Properties predicted by machine learning (not simulated directly)

We ran ML-r2SCAN meta-GGA on BaAu₆Ga(10-11) surface (R-3m, No. 166) and found that its surface energy is 0.70 J/m2.
When Mn₃N₄(10-12) surface (P-6m2, No. 187) is calculated with ML-r2SCAN meta-GGA, the surface energy is 1.32 J/m2.
When Sc₄AlN₄(0 0 1) surface (I4/m, No. 87) is calculated with ML-r2SCAN meta-GGA, the surface energy is 1.30 J/m2.
When the (001) surface of Sr3AuGe3 (C2/m) is calculated with ML-DFT (PBEsol), the surface energy is 0.67 J/m2.